Surrogate-model predictions

413 MAX phase AlTi4N3(0001)/fcc Rh(111) junction by surrogate r2SCAN+rVV10 => ideal work of separation 6.23 J/m^2
fcc Ag(110)/C15 MgCu2(100) junction by surrogate r2SCAN+rVV10 => ideal work of separation 2.25 J/m^2
Au(001)/Si3N4(0001) (β-silicon nitride type) stack by surrogate r2SCAN+rVV10 (remark: this method failed its lab check) => ideal work of separation 1.08 J/m^2
P6/mmm Li3N(10-10) on Fm-3m ZrO2(111) by surrogate r2SCAN+rVV10 => ideal work of separation 0.71 J/m^2
La(111)/Si-ended X1 oxyorthosilicate-type La2SiO5(010) stack by surrogate r2SCAN+rVV10 (remark: this method failed a lab check: a work of adhesion's change between two substrates) => ideal work of separation 1.14 J/m^2
orthorhombic NbB(001)/orthorhombic Nb3B4(101) junction by surrogate r2SCAN+rVV10 => ideal work of separation 4.51 J/m^2
hexagonal AuSn(10-11)/rock-salt TbAs(100) junction by surrogate r2SCAN+rVV10 => ideal work of separation 1.19 J/m^2
tetragonal Ca4As2O(001)/SiC(110) [F-43m] junction by surrogate r2SCAN+rVV10 => ideal work of separation 1.76 J/m^2
tetragonal PdHg(110)/antiperovskite Ti3InN(111) junction by surrogate r2SCAN+rVV10 => ideal work of separation 2.94 J/m^2
Ru(0001)/molybdenum disilicide-type WSi2(001) stack by surrogate r2SCAN+rVV10 (remark: this method has passed no lab check, and failed one on pairs that react) => ideal work of separation 4.63 J/m^2
cubic Na2S(111)/tetragonal TlSe(100) junction by surrogate r2SCAN+rVV10 => ideal work of separation 0.26 J/m^2
L12 HfIr3(111)/hexagonal BaAg5(0001) junction by surrogate r2SCAN+rVV10 => ideal work of separation 2.93 J/m^2
monoclinic ZrTe3(001)/orthorhombic CsCuO(010) junction by surrogate r2SCAN+rVV10 (remark: this method failed a lab check: work of separation) => ideal work of separation 0.4 J/m^2
ε-ZnO2H2(001)/SiO2(001) [I-42d] junction by surrogate r2SCAN+rVV10 => ideal work of separation 2.9 J/m^2
β-Mo2N(001)/cubic GeTe(100) junction by surrogate r2SCAN+rVV10 (remark: this method failed a lab check: work of separation) => ideal work of separation 1.86 J/m^2
cubic Fe(110)/cubic LaSe(100) junction by surrogate r2SCAN+rVV10 => ideal work of separation 1.72 J/m^2